Estimated by a model fitted to DFT

surrogate r²SCAN run on Si (space group Fd-3m), Au migration by the interstitial mechanism, diamond-cubic, charge -1 finished: migration barrier = 0.54 eV